Machine-learning estimates, not calculations

compound, functional, remark, work of separation [J/m²]
MgCO₃(101̄4) with a CoAl(110) overlayer, surrogate r2SCAN+rVV10, this method failed a lab check: a work of adhesion's change between two substrates, 0.47
V-terminated V₃Si(111) with a Pt(001) overlayer, surrogate r2SCAN+rVV10, "this method has passed no lab check, and failed one on pairs that react", 5.65